| formula | theory | remark | result |
|---|---|---|---|
| InAs/In0.75Al0.25As0.6875P0.3125 on InP(110) | ML-HSE06 + spin-orbit coupling | this method failed a lab check | electron barrier from the first layer into the second 0.43 eV |
| chromium(110) on tantalum disilicide (10−11) (C40 type) | ML-r2SCAN+rVV10 | this method failed a lab check | work of separation 3.93 J/m² |